Machine-learning estimates for materials that may not exist (not calculations)

When Fm-3m Pt(110) on R-3m KHoS2(10-11) is calculated with ML-r2SCAN+rVV10 (remark: this method failed a lab check), the interface separation energy is 1.62 J/m^2.
We ran ML-r2SCAN+rVV10 on Sb2Te(0001)/HfSiO4(101) (remark: this method failed a lab check) and found that its interface separation energy is 0.50 J/m^2.
We ran ML-r2SCAN+rVV10 on Pnma CaSc2O4(001) on I-42d CuInSe2(110) (remark: this method failed a lab check) and found that its interface separation energy is 0.74 J/m^2.
We ran ML-r2SCAN+rVV10 on AlGaAs2(100) [zincblende (110)]/cubic ZnS(100) (remark: this method failed a lab check) and found that its interface separation energy is 1.08 J/m^2.
When Fm-3m Au(110) on Pbcn MgTe2O5(010) is calculated with ML-r2SCAN+rVV10 (remark: this method failed a lab check), the interface separation energy is 0.60 J/m^2.
We ran ML-r2SCAN+rVV10 on W2C(010)/Au(111) (remark: this method failed a lab check) and found that its interface separation energy is 3.33 J/m^2.
We ran ML-r2SCAN+rVV10 on BaPdS2(110)/La2SiO5(100) (remark: this method failed a lab check) and found that its interface separation energy is 0.77 J/m^2.
We ran ML-r2SCAN+rVV10 on MnIr(101)/VN(100) (remark: this method failed a lab check) and found that its interface separation energy is 2.81 J/m^2.
When Cmce KO(110) on C2/c GdNbO4(010) is calculated with ML-r2SCAN+rVV10 (remark: this method failed a lab check), the interface separation energy is 0.76 J/m^2.
We ran ML-r2SCAN+rVV10 on ε-GaSe(0001)/LaBO3(100) (remark: this method failed a lab check) and found that its interface separation energy is 0.34 J/m^2.
We ran ML-r2SCAN+rVV10 on Mg2Si(110)/BaS3(001) (remark: this method failed a lab check) and found that its interface separation energy is 1.44 J/m^2.
When Ni3B(010)/BaMgF4(010), coincidence cell 2 is calculated with ML-r2SCAN+rVV10 (remark: this method failed a lab check), the interface separation energy is 0.76 J/m^2.
We ran ML-r2SCAN+rVV10 on Pm-3m MgAg(110) on Fm-3m ThN(111) (remark: this method failed a lab check) and found that its interface separation energy is 2.37 J/m^2.
We ran ML-r2SCAN+rVV10 on Cmce BaSiN2(010) on R-3m LaCuO2(01-12), fit 2 (remark: this method failed a lab check) and found that its interface separation energy is 0.55 J/m^2.
We ran ML-r2SCAN+rVV10 on NbAs(001)/Ca3PN(110) (remark: this method failed a lab check) and found that its interface separation energy is 1.67 J/m^2.
When P4/nmm AgLaOS(001) on R-3m PtCoO2(0001), fit 3 is calculated with ML-r2SCAN+rVV10 (remark: this method failed a lab check), the interface separation energy is 2.93 J/m^2.
When TaB2(0001)/CaMg2Sb2(0001) is calculated with ML-r2SCAN+rVV10 (remark: this method failed a lab check), the interface separation energy is 1.89 J/m^2.
We ran ML-r2SCAN+rVV10 on Pnnm RuAs2(010) on Fd-3m Si(111) (remark: this method failed a lab check) and found that its interface separation energy is 2.26 J/m^2.
We ran ML-r2SCAN+rVV10 on MoB2(10-14)/AlN(11-20) (remark: this method failed a lab check) and found that its interface separation energy is 2.17 J/m^2.
We ran ML-r2SCAN+rVV10 on CaSe(100)/Bi4Si3O12(110) (remark: this method failed a lab check) and found that its interface separation energy is 0.71 J/m^2.
When hexagonal C(0001)/ZnO(10-10) is calculated with ML-r2SCAN+rVV10 (remark: this method failed a lab check), the interface separation energy is 0.43 J/m^2.
We ran ML-r2SCAN+rVV10 on WC(10-10)/LiC(101) (remark: this method failed a lab check) and found that its interface separation energy is 1.08 J/m^2.
When orthorhombic BaTiO3(100)/ZrSe3(001) is calculated with ML-r2SCAN+rVV10 (remark: this method failed a lab check), the interface separation energy is 0.43 J/m^2.
When VP(10-10)/ScAl3(100) is calculated with ML-r2SCAN+rVV10 (remark: this method failed a lab check), the interface separation energy is 2.32 J/m^2.
When Ia-3 Gd2O3(110) on Cc Ga2Se3(010) is calculated with ML-r2SCAN+rVV10 (remark: this method failed a lab check), the interface separation energy is 1.33 J/m^2.
When Ba2SnO4(001)/BaZrO3(100) is calculated with ML-r2SCAN+rVV10 (remark: this method failed a lab check), the interface separation energy is 2.83 J/m^2.
We ran ML-r2SCAN+rVV10 on TaAs2(100)/AlN(11-20) (remark: this method failed a lab check) and found that its interface separation energy is 1.63 J/m^2.
We ran ML-r2SCAN+rVV10 on Pm-3m SrZrO3(110) on P3121 BaZnO2(10-10) (remark: this method failed a lab check) and found that its interface separation energy is 1.98 J/m^2.
When Pm-3m Ni3Si(110) on I-42d MgGeP2(110) is calculated with ML-r2SCAN+rVV10 (remark: this method failed a lab check), the interface separation energy is 3.34 J/m^2.
We ran ML-r2SCAN+rVV10 on NaYS2(0001)/NaHF2(11-20) (remark: this method failed a lab check) and found that its interface separation energy is 0.51 J/m^2.
When Nb2O5(001)/BeS(100) is calculated with ML-r2SCAN+rVV10 (remark: this method failed a lab check), the interface separation energy is 1.30 J/m^2.
We ran ML-r2SCAN+rVV10 on trigonal SiO2(10-10)/NdSe(100) (remark: this method failed a lab check) and found that its interface separation energy is 2.32 J/m^2.